These calculated values have been blurred a little, so none is exact

Crystal  System  Functional  Remark  +4/+2 level relative to the VBM [eV]
monoclinic HfO2  complex of carbon in place of one oxygen atom and a carbon atom occupying an oxygen site  approximate HSE06  C_O–C_O(+4) has rearranged away from the named sites; a level of C_O–C_O may be missing  1.88